Q: What does ML-r2SCAN+rVV10 give for an Al(111) contact to ML PtS2?
A: The work per unit area to rigidly separate the interface is 0.77 J/m2.

Q: What does ML-r2SCAN+rVV10 give for monolayer BiOCl on Pd(111)?
A: The work per unit area to rigidly separate the interface is 0.61 J/m2.

Task: estimate the ML-r2SCAN+rVV10 result for a TiN(100) contact to ML SnSe2.
Answer: work per unit area to rigidly separate the interface 1.16 J/m2

Task: estimate the ML-r2SCAN+rVV10 result for monolayer SnS2 on Au(110).
Answer: work per unit area to rigidly separate the interface 0.82 J/m2

Q: What does ML-r2SCAN+rVV10 give for monolayer PtS2 on TaS2?
A: The work per unit area to rigidly separate the interface is 0.29 J/m2.

Q: What does ML-r2SCAN+rVV10 give for a Bi(0001) contact to ML MoSe2?
A: The work per unit area to rigidly separate the interface is 0.29 J/m2.

Q: What does ML-r2SCAN+rVV10 give for an AuIn2(111) contact to ML PtSe2?
A: The work per unit area to rigidly separate the interface is 0.58 J/m2.

Q: What does ML-r2SCAN+rVV10 give for a Zn(0001) contact to ML SnS2?
A: The work per unit area to rigidly separate the interface is 0.52 J/m2.

Task: estimate the ML-r2SCAN+rVV10 result for a Co(0001) contact to ML PbI2.
Answer: work per unit area to rigidly separate the interface 0.59 J/m2

Task: estimate the ML-r2SCAN+rVV10 result for a 1T-TaS2 contact to ML PtS2.
Answer: work per unit area to rigidly separate the interface 0.28 J/m2

Task: estimate the ML-r2SCAN+rVV10 result for a CoSi2(110) contact to ML α-In2Se3 (tetrahedral In down).
Answer: work per unit area to rigidly separate the interface 0.82 J/m2

Q: What does ML-r2SCAN+rVV10 give for a Re(10-10) contact to ML InSe?
A: The work per unit area to rigidly separate the interface is 4.04 J/m2.

Task: estimate the ML-r2SCAN+rVV10 result for an Au(111) contact to ML SnO.
Answer: work per unit area to rigidly separate the interface 1.12 J/m2

Q: What does ML-r2SCAN+rVV10 give for an Au(100) contact to ML BiOCl?
A: The work per unit area to rigidly separate the interface is 0.40 J/m2.

Task: estimate the ML-r2SCAN+rVV10 result for a NbS2 contact to ML phosphorene.
Answer: work per unit area to rigidly separate the interface 0.36 J/m2

Task: estimate the ML-r2SCAN+rVV10 result for monolayer MoSi2N4 on Hf(0001).
Answer: work per unit area to rigidly separate the interface 0.38 J/m2

Q: What does ML-r2SCAN+rVV10 give for an As(01-12) contact to ML MoSi2N4?
A: The work per unit area to rigidly separate the interface is 0.32 J/m2.

Task: estimate the ML-r2SCAN+rVV10 result for an IrTe2 contact to ML HfSe2.
Answer: work per unit area to rigidly separate the interface 0.28 J/m2

Task: estimate the ML-r2SCAN+rVV10 result for an Ag(110) contact to ML SnSe2.
Answer: work per unit area to rigidly separate the interface 1.09 J/m2

Task: estimate the ML-r2SCAN+rVV10 result for a Ca2N contact to ML WSi2N4.
Answer: work per unit area to rigidly separate the interface 0.77 J/m2

Q: What does ML-r2SCAN+rVV10 give for a HfN(100) contact to ML PtTe2?
A: The work per unit area to rigidly separate the interface is 1.59 J/m2.

Task: estimate the ML-r2SCAN+rVV10 result for monolayer SnSe2 on Rh(100).
Answer: work per unit area to rigidly separate the interface 5.18 J/m2

Q: What does ML-r2SCAN+rVV10 give for an Ir(100) contact to ML SnO?
A: The work per unit area to rigidly separate the interface is 2.82 J/m2.

Q: What does ML-r2SCAN+rVV10 give for a Bi(01-12) contact to ML SnSe2?
A: The work per unit area to rigidly separate the interface is 0.41 J/m2.